Predictions of a model fitted to DFT.

When Sr$_2$NpO$_3$S in Immm is calculated with ML-r²SCAN, the energy of the next same-spin conduction band above the lowest conduction band is 0.07 eV. We ran ML-r²SCAN+U on TiAl$_2$VO$_6$ in R3 and found that its energy of the next same-spin conduction band above the lowest conduction band is 0.04 eV. When ScFe$_{12}$O$_{19}$ in P6$_3$/mmc is calculated with ML-r²SCAN+U, the energy of the next same-spin conduction band above the lowest conduction band is 0.02 eV. When K2Ag2CeSe4 in C2/m, monoclinic is calculated with ML-r²SCAN+rVV10, the energy of the next same-spin conduction band above the lowest conduction band is 0.00 eV. When BaNiAs$_2$O$_7$ in P2$_1$/c is calculated with ML-r²SCAN+U, the energy of the next same-spin conduction band above the lowest conduction band is 0.28 eV. We ran ML-r²SCAN+U on Cu$_2$Ta$_2$O$_7$ in P-1 and found that its energy of the next same-spin conduction band above the lowest conduction band is 0.03 eV. We ran ML-r²SCAN on Ba3Pu2O5Se2 in P1 and found that its energy of the next same-spin conduction band above the lowest conduction band is 0.04 eV. When Sr$_4$MoTaO$_8$ in Cmmm is calculated with ML-r²SCAN+U, the energy of the next same-spin conduction band above the lowest conduction band is 0.33 eV. When C$_4$H$_4$CuN$_4$O$_6$ in Pmna is calculated with ML-r²SCAN+rVV10, the energy of the next same-spin conduction band above the lowest conduction band is 0.00 eV. When Na$_6$Mn$_5$SiTeO$_{11}$F$_2$ in P2$_1$/m is calculated with ML-r²SCAN+U+rVV10, the energy of the next same-spin conduction band above the lowest conduction band is 0.64 eV. We ran ML-r²SCAN on Ba3CaLu2Cu6O13 in Cm and found that its energy of the next same-spin conduction band above the lowest conduction band is 0.04 eV. We ran ML-r²SCAN+U+rVV10 on Rb$_3$CoI$_5$ in P4$_1$22 and found that its energy of the next same-spin conduction band above the lowest conduction band is 0.00 eV. When BaInCrO$_4$ in I4mm is calculated with ML-r²SCAN+U, the energy of the next same-spin conduction band above the lowest conduction band is 0.99 eV. When In$_2$CuF$_{12}$ in P-1 is calculated with ML-r²SCAN+rVV10, the energy of the next same-spin conduction band above the lowest conduction band is 0.63 eV. We ran ML-r²SCAN+U on Sr2V5O12 in P2/c and found that its energy of the next same-spin conduction band above the lowest conduction band is 0.00 eV. When Tl$_2$FeAs$_2$O$_6$ in C2/m is calculated with ML-r²SCAN+U, the energy of the next same-spin conduction band above the lowest conduction band is 0.34 eV. We ran ML-r²SCAN+U on CaMgFe$_8$Ni$_2$O$_{16}$ in P-1 and found that its energy of the next same-spin conduction band above the lowest conduction band is 0.03 eV. We ran ML-r²SCAN on Tl2CeF6 in C2, monoclinic and found that its energy of the next same-spin conduction band above the lowest conduction band is 0.02 eV. We ran ML-r²SCAN+rVV10 on C$_{14}$H$_{12}$FeN$_8$S$_2$ in C2/c and found that its energy of the next same-spin conduction band above the lowest conduction band is 0.02 eV. When RbScMnTe3 in Cmcm is calculated with ML-r²SCAN+rVV10, the energy of the next same-spin conduction band above the lowest conduction band is 0.03 eV. When V$_2$Ni$_6$P$_3$O$_{18}$ in R3 is calculated with ML-r²SCAN+U, the energy of the next same-spin conduction band above the lowest conduction band is 0.03 eV. When Mn2AlCr3S8 in R-3m is calculated with ML-r²SCAN, the energy of the next same-spin conduction band above the lowest conduction band is 0.06 eV. We ran ML-r²SCAN+U on TbGd$_2$Cr$_3$Te$_3$O$_{18}$ in P-31c and found that its energy of the next same-spin conduction band above the lowest conduction band is 0.06 eV. When TlAg$_2$CoF$_8$ in P2/m is calculated with ML-r²SCAN+U, the energy of the next same-spin conduction band above the lowest conduction band is 0.09 eV. When ZnCoMn$_3$O$_8$ in C2/m is calculated with ML-r²SCAN+U, the energy of the next same-spin conduction band above the lowest conduction band is 0.25 eV. We ran ML-r²SCAN+U on V$_2$ScInO$_6$ in R3 and found that its energy of the next same-spin conduction band above the lowest conduction band is 0.24 eV. When LiMnTlF$_4$ in P-1 is calculated with ML-r²SCAN+U, the energy of the next same-spin conduction band above the lowest conduction band is 0.51 eV. We ran ML-r²SCAN+U on Cr$_2$Mo$_4$O$_9$ in P-3c1 and found that its energy of the next same-spin conduction band above the lowest conduction band is 0.00 eV. When BaNi(CO$_3$)$_2$ in R-3m is calculated with ML-r²SCAN+U, the energy of the next same-spin conduction band above the lowest conduction band is 0.12 eV. We ran ML-r²SCAN+U on PbMo(PO$_4$)$_2$ in P-3 and found that its energy of the next same-spin conduction band above the lowest conduction band is 1.72 eV. We ran ML-r²SCAN+U on Ce$_3$FeGe$_2$SbO$_9$ in P2$_1$ and found that its energy of the next same-spin conduction band above the lowest conduction band is 0.02 eV. When BaLaFeMoO$_6$ in I-4 is calculated with ML-r²SCAN+U, the energy of the next same-spin conduction band above the lowest conduction band is 0.19 eV.